These calculated values have been blurred a little, so none is exact.

The table lists the approximate HSE06 + spin-orbit coupling conduction band offset of the second layer with respect to the first layer for InAs0.625P0.375/InP0.875Sb0.125 on InP(001) as about 0.3 eV.
Property: E_seg per defect; system: a (11-22) GB in Ru with O inserted in interstice 3; approximate r2SCAN (Ansatz, on a learned potential's structure, grain ang: 15, mesh ang: 32, relaxed ang: 10) value: about 0.2 eV.
The entry for diffusion of interstitial boron in gallium oxide (Ga2O3) (C2/m, β-phase, charge state +3) records the approximate r2SCAN meta-GGA Em in the (2 0 -1) plane (upper bound) as about 1.8 eV.
According to approximate HSE06 + spin-orbit coupling, the valence band offset of the first layer with respect to the second layer for the In0.4375Ga0.5625As–InAs0.5P0.5 heterointerface on a (001) InP substrate equals 0.28 eV.
Our approximate HSE06 hybrid DFT estimate of the metastable transition level ε(-1/0) measured from the VBM for the complex formed by a chlorine-on-tellurium substitution and a vacancy on the tellurium sublattice in cubic TeZn (remark: Cl_Te–v_Te(0) can rearrange into a lower defect; the host may rearrange around Cl_Te–v_Te(0); the host may rearrange around Cl_Te–v_Te(-1)) is 1.66 eV.
With approximate r2SCAN meta-GGA, the energy to move the impurity from the main interface site to the As site in the fourth atomic layer of GaAs for C in place of As at the interface of In0.25Ga0.75As on GaAs(001) (1.56×10¹⁴ per cm²) is 0.14 eV.
In the case of the interface between crystalline Nb3TaC4 and ZrO2, interfacial oxygen 2 nm⁻² (remark: a learned potential made the glass), the unrelaxed work of separation from approximate r2SCAN meta-GGA is about 3.4 J/m2.
We consider the complex formed by a carbon-on-oxygen substitution and a chlorine-on-oxygen substitution in alpha-Al2O3 (R-3c), for which the approximate HSE06 hybrid DFT binding energy Eb for neutral pair from neutral constituents (positive = bound) is about 5.8 eV.
Going by approximate r2SCAN+rVV10 with HSE06 band edges, the valence band offset of the film with respect to the substrate for F-43m GaP(110) on F-43m BeS(110) should be 1.5 eV.
Evaluating the metastable transition level ε(+2/+3) measured from the VBM for the complex formed by a carbon-on-oxygen substitution and a fluorine-on-oxygen substitution in m-HfO2 with approximate r2SCAN meta-GGA gives 1.72 eV.
The value we adopt for the approximate HSE06 hybrid DFT metastable transition level ε(+4/+5) measured down from the CBM of the complex formed by a fluorine-on-oxygen substitution and a nitrogen-on-oxygen substitution in bixbyite O3Y2 (remark: F_O–N_O(+5) may not be converged) is about 4.9 eV.
